{"compound": "In2 Na2 S3 Te1", "space_group": "Pmmn", "method": "ML-DFT (r2SCAN)", "remark": "without LO-TO splitting", "maximum zone-center phonon frequency (no LO-TO splitting) [1/cm]": 313}
{"compound": "junction between Ba₀.₅Pb₀.₅Hf₀.₇₅Sn₀.₂₅O₃ and LaScO₃, coherently strained to (001)-oriented LaGa₀.₇₅Sc₀.₂₅O₃", "method": "an ML model of a dielectric-dependent hybrid+SOC", "remark": "this method failed a lab check", "barrier height for holes going from the first layer to the second layer [eV]": 0.34}
{"compound": "a-SiO₂/Sb₃Hf interface", "method": "ML-DFT (r2SCAN)", "remark": "a learned potential made the glass", "unrelaxed work of separation [J/m2]": 0.15}
{"compound": "F1 P1 Sr1 Zn1", "space_group": "P4/nmm", "system": "substitutional Na on the Sr site (Na_Sr)", "method": "ML-DD-RSH-CAM", "remark": "further charges may be stable", "acceptor ionization energy (0/1-) [eV]": 0.04}